Surrogate-model predictions

* Fm-3m Rh(111) on P-31m SrSb2O6(10-11): ML-predicted r2SCAN+rVV10 (remark: this method failed a lab check: work of separation) work of separation 1.61 J/m²
* Fd-3m NdMg2(100) on Pbam PbZrO3(001): ML-predicted r2SCAN+rVV10 (remark: this method failed a lab check: work of separation) work of separation 2.08 J/m²